Task: estimate the ML-r2SCAN+rVV10 shifted to the HSE06 gap result for In2Se2Te (I41md).
Answer: refractive index at 589 nm (across c) 2.8

Q: What does ML-r2SCAN shifted to the HSE06 gap give for CaZnGe₂N₄ (I-4)?
A: The refractive index at 589 nm (across c) is 2.4.

Task: estimate the ML-r2SCAN+U shifted to the HSE06 gap result for SrZnCoF₆ (P312).
Answer: refractive index at 589 nm (across c) 1.5

Task: estimate the ML-r2SCAN+U shifted to the HSE06 gap result for RbCrO₂ (R-3m).
Answer: refractive index at 589 nm (across c) 2.1

Task: estimate the ML-r2SCAN+U shifted to the HSE06 gap result for SrFe₂Nb₂(PO₄)₆ (R3).
Answer: refractive index at 589 nm (across c) 1.8

Q: What does ML-r2SCAN shifted to the HSE06 gap give for Zn4V2O9 (P-3c1)?
A: The refractive index at 589 nm (across c) is 2.6.

Q: What does ML-r2SCAN+U shifted to the HSE06 gap give for SrCo(PO4)2 (R-3)?
A: The refractive index at 589 nm (across c) is 2.6.

Q: What does ML-r2SCAN shifted to the HSE06 gap give for LaYLi₂O₄ (P-3m1)?
A: The refractive index at 589 nm (across c) is 1.9.

Q: What does ML-r2SCAN+rVV10 shifted to the HSE06 gap give for K₂PuCl₆ (P-3m1)?
A: The refractive index at 589 nm (across c) is 1.8.

Q: What does ML-r2SCAN shifted to the HSE06 gap give for H₂VO₃F (I4mm)?
A: The refractive index at 589 nm (across c) is 2.0.

Q: What does ML-r2SCAN shifted to the HSE06 gap give for Sr₂VBi₃PO₁₁ (P4bm)?
A: The refractive index at 589 nm (across c) is 2.1.

Task: estimate the ML-r2SCAN+U+rVV10 shifted to the HSE06 gap result for NbVBr₆ (P-31m).
Answer: refractive index at 589 nm (across c) 2.1

Q: What does ML-r2SCAN shifted to the HSE06 gap give for Cs₂Ba₃W₃Re₂O₂₀ (I4₁/a)?
A: The refractive index at 589 nm (across c) is 1.9.

Task: estimate the ML-r2SCAN+rVV10 shifted to the HSE06 gap result for CsTl2VTe4 (I-42m).
Answer: refractive index at 589 nm (across c) 3.8

Q: What does ML-r2SCAN+rVV10 shifted to the HSE06 gap give for TlHAt₂ (I4/mcm)?
A: The refractive index at 589 nm (across c) is 3.1.

Q: What does ML-r2SCAN+rVV10 shifted to the HSE06 gap give for Ge₃Se₄S₂ (P-6m2)?
A: The refractive index at 589 nm (across c) is 2.7.

Q: What does ML-r2SCAN+rVV10 shifted to the HSE06 gap give for C₇H₈N₂ (I-4)?
A: The refractive index at 589 nm (across c) is 1.8.

Q: What does ML-r2SCAN+rVV10 shifted to the HSE06 gap give for C₄F₂P₂OCl₄ (P-42₁m)?
A: The refractive index at 589 nm (across c) is 1.8.

Q: What does ML-r2SCAN+rVV10 shifted to the HSE06 gap give for Li₂AsCl₅ (I4mm)?
A: The refractive index at 589 nm (across c) is 2.0.

Task: estimate the ML-r2SCAN shifted to the HSE06 gap result for LaScO₃ (R-3).
Answer: refractive index at 589 nm (across c) 2.1

Task: estimate the ML-r2SCAN shifted to the HSE06 gap + spin-orbit coupling result for Fr₃ICl₂ (P-3m1).
Answer: refractive index at 589 nm (across c) 1.7

Q: What does ML-r2SCAN+rVV10 shifted to the HSE06 gap give for TlBiGeTe₃ (P3m1)?
A: The refractive index at 589 nm (across c) is 6.2.

Task: estimate the ML-r2SCAN shifted to the HSE06 gap result for Cs₄TiS₄ (I-42m).
Answer: refractive index at 589 nm (across c) 2.0

Task: estimate the ML-r2SCAN shifted to the HSE06 gap result for CsAcOBr₂ (P4/nmm).
Answer: refractive index at 589 nm (across c) 1.8